Machine-learning estimates, not calculations

Crystal, Functional, Remark, Work of separation [J/m²]
HfIr3(111) on a ZrRh3(100) substrate, ML-predicted r²SCAN+rVV10, -, 4.9
CdF2(111) on an ε-GaSe(0001) substrate, ML-predicted r²SCAN+rVV10, -, 0.4
LiPd(10-10) on a Ca2Ge(100) substrate, ML-predicted r²SCAN+rVV10, this method failed a lab check: work of separation, 1.7
BaMoO4(101) on a WS2(0001) substrate, ML-predicted r²SCAN+rVV10, -, 0.3
monoclinic Ga2O3(100) on a RuGa2(111) substrate, ML-predicted r²SCAN+rVV10, -, 0.8
Cu3Au(111) on YB2(10−11) (aluminium diboride structure), ML-predicted r²SCAN+rVV10, "this method has passed no lab check, and failed one on pairs that react", 2.8
P4/nmm SnO(001) on I41/a CaMoO4(101), ML-predicted r²SCAN+rVV10, -, 0.3
NiGe(101) on a Tm(10-10) substrate, ML-predicted r²SCAN+rVV10, -, 3.9
Pm-3m Sc3InN(111) on P63/mmc Hf2S(0001), ML-predicted r²SCAN+rVV10, -, 3.7
β-Co(111) on a TiRe(110) substrate, ML-predicted r²SCAN+rVV10, -, 5.2
LuRh2(110) on a Ti(0001) substrate, ML-predicted r²SCAN+rVV10, -, 5.2
Cr(110) on HfSiO4(100) (zircon structure), ML-predicted r²SCAN+rVV10, this method failed a lab check: a work of adhesion's change between two substrates, 1.3